| Formula | Space group | System | Functional | Diffusion barrier [eV] |
|---|---|---|---|---|
| columbite calcium metaniobate | - | vacancy-mediated Ca self-diffusion, ion charge: 2, path: the easiest | ML-r²SCAN on a learned potential's paths | 1.63 |
| LiVC2O6 | No. 15 | Li_i migration, ion charge: 1, path: the easiest | ML-r²SCAN+U on a learned potential's paths | 0.38 |
| SbKS2 | I-42d | Sb migration by the interstitial mechanism, charge: 1, path: the easiest | ML-r²SCAN on a learned potential's paths | 0.31 |
| disilver carbonate (Ag2CO3) | No. 19 | vacancy-mediated Ag self-diffusion, ion charge: 1, path: the easiest | ML-r²SCAN on a learned potential's paths | 0.15 |
| Cu12Ga3Ge | No. 123 | Ge_i migration, path: the easiest | ML-r²SCAN on a learned potential's paths | 0.40 |
| magnesium telluride (MgTe) | No. 216 | Mg_i migration, ion charge: 2, path: the easiest | ML-r²SCAN+rVV10 on a learned potential's paths | 0.71 |
| KLaSiSe4 | No. 4 | vacancy-mediated Se self-diffusion, ion charge: -2, path: the easiest | ML-r²SCAN+rVV10 on a learned potential's paths | 0.74 |
| magnesium selenide (MgSe) | No. 225 | Mg_i migration, ion charge: 2, path: the easiest | ML-HSE06 on a learned potential's paths | 0.49 |